crystal, symmetry, system, method, remark, result
LaUSe, P213, (100) surface, ML-RPBE, -, H adsorption energy (RPBE) -0.55 eV
beta-Ca, -, dilute solid solution of manganese, ML-r2SCAN meta-GGA, -, dissolution energy from the elemental solute 0.73 eV
single-layer SnSe/Cr(110), -, -, ML-r²SCAN+rVV10, -, unrelaxed work of separation W_sep 4.11 J/m²
CaFe6O8, C2/m, (010) surface, ML-r²SCAN+U+rVV10, -, valence band maximum below the vacuum level 4.06 eV
V6IrAs(210) surface, Pm-3, -, ML-r2SCAN meta-GGA, -, surface energy per unit area 2.65 J/m²
MgWO4(010) with a TiN(001) overlayer, -, -, ML-r²SCAN+rVV10, this method failed a lab check, work of separation (WoS) 0.81 J/m²
Rh2Sb deposited on 4H-SiC(000-1), -, -, ML-r2SCAN meta-GGA, -, interfacial energy 0.71 J/m²
ScTi2N3, P-3m1, -, "ML-r²SCAN, quasi-harmonic to first order", -, direction-averaged linear expansion coefficient α_L(300 K) computed with the r2SCAN functional 7.3 ×10⁻⁶ K⁻¹
Y16MnIr15O48, P-1, -, ML-r2SCAN meta-GGA, -, shear elastic modulus 66 GPa
ordered Al0.5Ga0.5SiO3, C2/m, -, ML-r²SCANh, -, heat of formation -2.71 eV per atom
amorphous Si59B22Al11Ti8 oxide, -, -, ML-r²SCAN+rVV10, a learned potential made the glass, Young's modulus 57 GPa
NiV2(PH3)2O6, Pnma, -, ML-HSE06 hybrid DFT, -, predicted energy gap 2.62 eV
DyOs2, P63/mmc, -, ML-r2SCAN meta-GGA, -, shear elastic modulus 48.9 GPa
Sc6Al15Zn3RuRh3, P-3c1, -, ML-r2SCAN meta-GGA, -, predicted energy gap 0.00 eV
GeO_x-inserted amorphous SiO2/HfO2, -, -, ML-r2SCAN meta-GGA, a learned potential made the glass; this method failed a lab check; the HfO2 is largely crystalline, threshold voltage shift -0.060 V
FeAlTeS, Cc, -, ML-r²SCAN+rVV10, -, shear elastic modulus 19.6 GPa